Machine-learning estimates, not calculations

YH2(111) [Fm-3m] on top of GaN(100) [F-43m]; ML-r²SCAN+rVV10 (remark: this method failed a lab check: work of separation); W_sep 3.2 J m⁻²